{"compound": "OsZr on top of a-ZrO₂, with 7 interfacial O atoms per nm²", "method": "ML-r²SCAN", "remark": "a learned potential made the glass; this method failed a lab check", "effective work function [eV]": 3.77}
{"compound": "crystalline HfRuC₂ on top of a-ZrO₂", "method": "ML-r²SCAN", "remark": "a learned potential made the glass; this method failed a lab check", "effective work function [eV]": 4.19}
{"compound": "PtMg on top of a-ZrO₂", "method": "ML-r²SCAN", "remark": "a learned potential made the glass; this method failed a lab check", "effective work function [eV]": 3.84}
{"compound": "Co₃Mo on top of a-SiO₂", "method": "ML-r²SCAN", "remark": "a learned potential made the glass; this method failed a lab check", "effective work function [eV]": 4.23}
{"compound": "Ti₃Hf on top of a-HfSiO₄, with 4.5 interfacial O atoms per nm²", "method": "ML-r²SCAN", "remark": "a learned potential made the glass; this method failed a lab check", "effective work function [eV]": 3.95}
{"compound": "crystalline HfN on amorphous ZrO2 with 4.5 O/nm² between them", "method": "ML-r²SCAN", "remark": "a learned potential made the glass; this method failed a lab check", "effective work function [eV]": 3.67}
{"compound": "crystalline W₃Zn on top of a-ZrO₂, with 7 interfacial O atoms per nm²", "method": "ML-r²SCAN", "remark": "a learned potential made the glass; this method failed a lab check", "effective work function [eV]": 4.37}
{"compound": "Zr₃Sn on top of a-HfO₂, with 7 interfacial O atoms per nm²", "method": "ML-r²SCAN", "remark": "a learned potential made the glass; this method failed a lab check", "effective work function [eV]": 3.59}
{"compound": "crystalline TaHfC₂ on top of a-Al₂O₃", "method": "ML-r²SCAN", "remark": "a learned potential made the glass; this method failed a lab check", "effective work function [eV]": 3.75}
{"compound": "crystalline Ag₃Ni on top of a-Al₂O₃", "method": "ML-r²SCAN", "remark": "a learned potential made the glass; this method failed a lab check", "effective work function [eV]": 4.48}
{"compound": "crystalline Y on top of a-ZrO₂", "method": "ML-r²SCAN", "remark": "a learned potential made the glass; this method failed a lab check", "effective work function [eV]": 3.51}
{"compound": "crystalline MgZn on top of a-ZrO₂", "method": "ML-r²SCAN", "remark": "a learned potential made the glass; this method failed a lab check", "effective work function [eV]": 3.51}